Surrogate-model predictions

Crystal & Symmetry & System & Functional & Remark & Result \\
\hline
wurtzite AlN & - & As_N-C_N complex & surrogate HSE06 & shallow levels aren't counted & transition level above valence band (+4/+3) 0.09 eV \\
monoclinic HfO2 & - & Fe_i defect and N on the O sublattice on neighbouring sites & estimated HSE06 & shallow levels aren't counted & (0/-1) level measured from the valence band maximum 3.98 eV \\
monoclinic ZrO2 & - & complex of barium replacing a zirconium atom and a nitrogen atom at an interstitial site & ML-predicted HSE06 & shallow levels aren't counted & transition level above valence band (+2/+1) 1.05 eV \\
alpha-Al2O3 & R-3c & Fe_Al substitution paired with a H atom at an interstitial site & ML-HSE06 & shallow levels aren't counted & +1/0 charge-state transition energy above the VBM 3.22 eV \\
InGaZnO4 & P2/m & Nb_In substitutional defect as a nearest neighbour of a single Ba atom replacing Zn, an ordered alloy & ML-HSE06 & shallow levels aren't counted & +3/+2 thermodynamic level (from VBM) 0 eV \\
quartz-type GeO2 & - & titanium in place of one germanium atom beside a C_O substitution & estimated HSE06 & shallow levels aren't counted & transition level for +2/+1 relative to the VBM 2.36 eV \\
hexagonal La2O3 & P-3m1 & first-neighbour pair formed by an extra Cl atom between lattice sites and Mn occupying one La site & surrogate HSE06 & shallow levels aren't counted & transition level for -2/-3 relative to the VBM 4.13 eV \\
tetragonal SrTiO3 & I4/mcm & Mn at a site normally held by Ti immediately neighbouring Mn at an interstitial site & surrogate HSE06 & shallow levels aren't counted & thermodynamic +3/+2 level above the valence band 1.3 eV \\
zinc-blende SiC & - & S on C's site next to interstitial Cu & ML-HSE06 & shallow levels aren't counted & position of the +3/+1 level above the VBM 1.13 eV \\
zinc-blende ZnTe & - & N_Te-F_i pair & surrogate HSE06 & shallow levels aren't counted & ε(0/-2) referenced to the valence band edge 0.78 eV \\
Hf0.5Zr0.5O2 in hafnia's polar orthorhombic form, with Hf and Zr in alternate (001) planes & - & W occupying one Hf site as a nearest neighbour of B on the Zr sublattice & ML-HSE06 & shallow levels aren't counted & -1/-2 ionization level above the VBM 4.85 eV \\
HfSiO4 & I41/amd & one Mg atom in place of a host Si atom immediately neighbouring a single Al atom replacing Hf & ML-HSE06 & shallow levels aren't counted & location of ε(-1/-2) above the valence band edge 2.09 eV \\
bulk 2H-MoS2 & - & substitutional Be on the Mo site adjacent to Sc substituting for Mo & ML-estimated HSE06 & shallow levels aren't counted & thermodynamic charge transition level (-2/-3) from the valence band 1.3 eV \\
zinc-blende SiGe & - & one Li atom in an interstitial position and a single Li interstitial on neighbouring sites, an ordered alloy & ML-estimated HSE06 & shallow levels aren't counted & ε(+2/0) − E_V 0.93 eV \\
sphalerite (ZnS) & - & substitutional tin on the zinc sublattice next to a nitrogen atom at an interstitial site & ML-HSE06 & shallow levels aren't counted & transition level for +2/+1 relative to the VBM 0.17 eV \\
diamond cubic Si & Fd-3m & Ag_Si-Be_i pair & ML-estimated HSE06 & shallow levels aren't counted & ε(0/-1) referenced to the valence band edge 0.88 eV \\
wurtzite GaN & P63mc & vacancy of N next to interstitial Li & estimated HSE06 & shallow levels aren't counted & transition level above valence band (+2/+1) 2.38 eV \\
β-Ga2O3 & - & Se at an O site beside N at an O site & ML-HSE06 & shallow levels aren't counted & position of the +3/+2 level above the VBM 1.25 eV \\
bulk 2H-WS2 & - & Ga_W substitutional defect and one Sn atom in place of a host W atom on neighbouring sites & ML-HSE06 & shallow levels aren't counted & 0/-1 level, VBM-referenced 0.18 eV \\
zircon, ZrSiO4 & - & Sn_Zr-Li_i complex & ML-HSE06 & shallow levels aren't counted & energy of the +1/-1 transition above the valence band top 4.45 eV \\
diamond (C) & - & P_C-Be_i complex & ML-HSE06 & shallow levels aren't counted & ε(-1/-2) above the valence band maximum 5.29 eV \\
α-quartz SiO2 & - & Re_Si-O_i complex & ML-estimated HSE06 & shallow levels aren't counted & position of the -1/-2 level above the VBM 6.93 eV \\
CuAu-I ordered InGaAs2 & - & substitutional Li on the Ga site and the Zn_Ga substitutional defect on neighbouring sites, an ordered alloy & ML-HSE06 & shallow levels aren't counted & -1/-2 charge-state transition energy above the VBM 0.31 eV \\
hexagonal BN & - & extra, interstitial Cl atom paired with a Li atom at an interstitial site & ML-HSE06 & shallow levels aren't counted & ε(+2/+1) referenced to the valence band edge 2.02 eV \\